Surrogate-model predictions

4H-silicon carbide in P6₃mc, defect pair of Ti on the Si site and S on the Si site | ML-estimated HSE06 (remark: shallow levels aren't counted) | (+/0) level relative to the valence band maximum: 2.19 eV
β-silicon nitride, defect pair of Re on the Si site and Mg on the Si site | estimated HSE06 (remark: shallow levels aren't counted) | (-/2-) level relative to the valence band maximum: 4.07 eV
beta-Ga2O3 in C2/m, Sn on Ga's site next to interstitial Li | ML-estimated HSE06 (remark: shallow levels aren't counted) | (2+/0) level relative to the valence band maximum: 4.13 eV
α-beryllia, defect pair of the N interstitial and Nb on the Be site | surrogate HSE06 (remark: shallow levels aren't counted) | (3-/4-) level relative to the valence band maximum: 8.9 eV
m-zirconium oxide, defect pair of Ga on the Zr site and C on the Zr site | ML-predicted HSE06 (remark: shallow levels aren't counted) | (+/0) level relative to the valence band maximum: 0.89 eV
zinc-blende GaAs in F-43m, B on Ga's site next to F on As's site | ML-estimated HSE06 (remark: shallow levels aren't counted) | (2+/0) level relative to the valence band maximum: 0.69 eV
2H-molybdenum(IV) sulfide in P6₃/mmc, defect pair of In on the Mo site and Cl on the S site | ML-HSE06 (remark: shallow levels aren't counted) | (0/-) level relative to the valence band maximum: 0.01 eV
rutile germanium oxide in P4₂/mnm, defect pair of Li on the Ge site and Cu on the Ge site | ML-predicted HSE06 (remark: shallow levels aren't counted) | (4-/5-) level relative to the valence band maximum: 2.85 eV
hexagonal lanthanum(III) oxide in P3̄m1, defect pair of Mg on the La site and I on the O site | ML-predicted HSE06 (remark: shallow levels aren't counted) | (0/2-) level relative to the valence band maximum: 4.9 eV
rhombohedral lanthanum aluminum oxide, defect pair of Mg on the La site and K on the Al site | estimated HSE06 (remark: shallow levels aren't counted) | (2-/3-) level relative to the valence band maximum: 1.92 eV
h-boron nitride, defect pair of F on the N site and Be on the B site | estimated HSE06 (remark: shallow levels aren't counted) | (0/-) level relative to the valence band maximum: 4.19 eV
alpha-quartz silicon dioxide, defect pair of interstitial O and K on the Si site | ML-estimated HSE06 (remark: shallow levels aren't counted) | (0/-) level relative to the valence band maximum: 2.01 eV